Ag2 Ba1 S4 Si1 in I222, no. 23
functional: ML-r2SCAN+SOC
magnitude of the conduction-band spin splitting: 0.0 meV

Ag1 F12 Ho2 K1 Rb4 in P-1, no. 2
functional: ML-r2SCAN meta-GGA
energy separation to the next conduction band: 2.09 eV

Ca1 Ga1 La1 Pt1 in R3m, no. 160
functional: ML-r2SCAN+rVV10
interband imaginary permittivity ε″ at 2 eV: 9.3

ScRh5Cr4 in P4/mmm
functional: ML-r2SCAN meta-GGA
unscreened Drude plasma energy: 3.71 eV

H1 K1 O8 Po2 Sb2 Sr4 in C2, no. 5
functional: ML-r2SCAN shifted to the HSE06 gap
Abbe number: 7.8

Fe1 La1 O7 Ti2 in P1, no. 1
functional: ML-r2SCAN+U
predicted minimum direct band gap: 2.67 eV

RuOs3Si4 in Im-3m
functional: ML-r2SCAN meta-GGA
elastic modulus: 345 GPa

S3 Sc1 Si1 in P-31m, no. 162, for T = 300 K
functional: ML-r2SCAN+rVV10
heat-capacity-weighted anharmonic linewidth (% of frequency): 0.97

CeZrZn2GeO8 in P3m1
functional: ML-r2SCAN shifted to the HSE06 gap
Abbe number: 20.5

Al1 N2 Si2 in Cmmm, no. 65
functional: ML-r2SCAN meta-GGA
LSPR quality factor −ε′/ε″ (λ = 633 nm): 0.04

Ga1 La1 Mo1 O6 in P-31m, no. 162
functional: ML-r2SCAN meta-GGA
cell volume per atom: 13.1 Å3/atom

RbAcS2 in R-3m, at 300 K
functional: ML-r2SCAN+rVV10
heat-capacity-weighted anharmonic linewidth (% of frequency): 1.88

O4 Ra1 Sb2 in C2/m, no. 12, for T = 300 K
functional: ML-r2SCAN+rVV10
lattice component of thermal diffusivity: 1.60 mm²/s

Ta2AlC(0001) [P63/mmc] deposited on molybdenum disilicide (001) [I4/mmm]
functional: ML-r2SCAN+rVV10
work function difference (Ta2AlC minus MoSi2): 0.55 eV

Ca5 Ru6 Ta1 in Immm, no. 71
functional: ML-r2SCAN meta-GGA
Fermi-level density of states: 0.67 per eV per atom

Ca2 S4 Si1 in P21/c, no. 14
functional: ML-r2SCAN+rVV10
vibrational Helmholtz free energy at 100 K: 41.6 meV per atom

Ac2La15Y3S30 in Cmmm
functional: ML-r2SCAN+rVV10 shifted to the HSE06 gap
589 nm absorption coefficient due to k-conserving transitions: 0.0 per μm

As3 Ba2 Ir7 Sc1 in I-4m2, no. 119
functional: ML-r2SCAN meta-GGA
total DOS at the Fermi energy calculated with SOC: 0.519 per eV per atom

N1 Sc1 in Im-3, no. 204, N interstitial
functional: ML-r2SCAN with HSE06 band edges
remark: further charges may be stable
E_c − ε(0/-1): 0.28 eV

Au3 Ba2 Sn4 Zn1 in P-4m2, no. 115
functional: ML-r2SCAN meta-GGA
LSPR quality factor −ε′/ε″ (λ = 633 nm): 0.09

Hf1 La6 O12 W1 in I41md, no. 109
functional: ML-r2SCAN meta-GGA
C66: 49.5 GPa

InRh3S6 in Cmmm
functional: ML-r2SCAN+U
θ_D (from mean phonon frequency): 477 K

Ga9 Pd2 Tm3 in Immm, no. 71
functional: ML-r2SCAN meta-GGA
Fermi-level density of states: 0.220 per eV per atom

Cl15 Cs2 Rb1 Tl6 Zn3 in R3m, no. 160
functional: ML-r2SCAN+U+rVV10
predicted minimum direct band gap: 4.05 eV